Estimates for ideal, clean interfaces

With ML-predicted r²SCAN+rVV10, we obtain for Co(100) (Fm-3m)/YB2(10-11) (P6/mmm) a work of separation of 3.6 J/m².